Estimated by a model fitted to DFT

Pm-3m ZrIr3(100) on Fm-3m CaTe(100) by ML-predicted r2SCAN+rVV10 (remark: this method failed a lab check: work of separation) -> ideal work of separation 2.02 J m-2
cubic CdS(100) grown on Cs2HgO2(101) by ML-predicted r2SCAN+rVV10 -> ideal work of separation 0.65 J m-2
LaNi2(111) grown on VIr3(111) by ML-predicted r2SCAN+rVV10 -> ideal work of separation 3.54 J m-2
Pm-3m TaIr3(110) on P63/mmc Zr(10-10) by ML-predicted r2SCAN+rVV10 -> ideal work of separation 5.69 J m-2
Pt3Sn(111) on N-ended TaN(10−12) (tungsten carbide structure) by ML-predicted r2SCAN+rVV10 (remark: this method has passed no lab check, and failed one on pairs that react) -> ideal work of separation 2.04 J m-2
Na2PtO2(010) grown on HgF2(110) by ML-predicted r2SCAN+rVV10 -> ideal work of separation 1.71 J m-2
Ru2Si(010) grown on ZnSiN2(010) by ML-predicted r2SCAN+rVV10 (remark: this method failed a lab check: work of separation) -> ideal work of separation 2.59 J m-2
Im-3m Li(110) on Pnma GdGaO3(110) by ML-predicted r2SCAN+rVV10 (remark: this method failed a lab check: work of separation) -> ideal work of separation 1.91 J m-2
NiSb(10-10) grown on TaAs(103) by ML-predicted r2SCAN+rVV10 -> ideal work of separation 1.23 J m-2
InGaP2(112) [zincblende (110)] grown on RbTmO2(10-11) by ML-predicted r2SCAN+rVV10 -> ideal work of separation 0.78 J m-2
Al(001) on TiO2-terminated BaTiO3(001) by ML-predicted r2SCAN+rVV10 (remark: this method failed a lab check: a work of adhesion's change between two substrates) -> ideal work of separation 1.43 J m-2
Y3Ge5(001) grown on ErMg(110) by ML-predicted r2SCAN+rVV10 -> ideal work of separation 2.26 J m-2
IrO2(110) grown on ScPt3(100) by ML-predicted r2SCAN+rVV10 -> ideal work of separation 3.55 J m-2
ScSb(100) grown on MgSb2O6(100) by ML-predicted r2SCAN+rVV10 (remark: this method failed a lab check: work of separation) -> ideal work of separation 1.63 J m-2
Na(110) grown on Sr3As4(010) by ML-predicted r2SCAN+rVV10 (remark: this method failed a lab check: work of separation) -> ideal work of separation 0.55 J m-2
YB2(10-11) grown on CoF2(100) by ML-predicted r2SCAN+rVV10 (remark: this method failed a lab check: work of separation) -> ideal work of separation 2.64 J m-2
SnO2(101) grown on TiO2(101) (P42/mnm) by ML-predicted r2SCAN+rVV10 -> ideal work of separation 3.22 J m-2
Pd7Se2(001) grown on hexagonal GaN(11-20) by ML-predicted r2SCAN+rVV10 (remark: this method failed a lab check: work of separation) -> ideal work of separation 1.8 J m-2
V(100) grown on LiRhO2(10-14) by ML-predicted r2SCAN+rVV10 (remark: this method failed a lab check: work of separation) -> ideal work of separation 5.09 J m-2
P63/mmc Mg(0001) on R3c BiFeO3(11-20) by ML-predicted r2SCAN+rVV10 (remark: this method failed a lab check: work of separation) -> ideal work of separation 2.63 J m-2
Fm-3m ZrN(100) on P-421c Pd4S(001) by ML-predicted r2SCAN+rVV10 -> ideal work of separation 2.95 J m-2
Ba3V2O8(01-12) grown on Na2PtO2(010) by ML-predicted r2SCAN+rVV10 -> ideal work of separation 0.69 J m-2
VIr3(110) grown on Y2BiO2(103) by ML-predicted r2SCAN+rVV10 -> ideal work of separation 2.32 J m-2
I4/mmm Y2BiO2(001) on Im-3 IrAs3(100) by ML-predicted r2SCAN+rVV10 (remark: this method failed a lab check: work of separation) -> ideal work of separation 2.63 J m-2